Calculated results with some random noise added

At the approximate DFT-r2SCAN level, diffusion of cadmium-site calcium via cadmium vacancies in CdTe (space group #216) (zinc-blende, charge state -2) shows an energy barrier for three-dimensional migration of 1.12 eV.

According to approximate DFT-HSE06, N_{O}-F_{O} in m-ZrO2 (remark: F_O–N_O(+5) may not be converged) has a trap level Et − Ev (+5/+3) of 1.05 eV.

At the approximate DFT-HSE06 level, Zr_{Al}-Hf_{Al} in α-Al2O3 shows a binding energy (positive = bound) for Hf_{Al}⁺¹ + Zr_{Al}⁰ → (Hf_{Al}–Zr_{Al})⁺¹ of 0.96 eV.

At the approximate DFT-HSE06 level, Mg_{Al}-F_{O} in rhombohedral LaAlO3 shows a binding energy (positive = bound) for F_{O}⁺¹ + Mg_{Al}⁰ → (F_{O}–Mg_{Al})⁺¹ of 0.42 eV.

At the approximate DFT-HSE06 level, Li_{Mg}-Ga_{Mg} in rock-salt MgO shows a binding energy (positive = bound) for Ga_{Mg}⁻¹ + Li_{Mg}⁻¹ → (Ga_{Mg}–Li_{Mg})⁻² of -0.41 eV.

According to approximate DFT-HSE06, Sn_{C}-Sn_{C} in cubic diamond (C) (remark: Sn_C–Sn_C(+1) may not be converged) has a binding energy (positive = bound) for Sn_{C}⁰ + Sn_{C}⁰ + h⁺ → (Sn_{C}–Sn_{C})⁺¹ of -2.38 eV.

At the approximate DFT-HSE06 level, P_{Si}-Au_{Si} in Si-I shows a binding energy (positive = bound) for Fermi level at the conduction band minimum of 1.26 eV.

At the approximate DFT-r2SCAN level, Ar migration by the interstitial mechanism in SiGe (space group F-43m) (ordered zinc-blende, charge 0) shows an energy barrier for three-dimensional migration of 1.15 eV.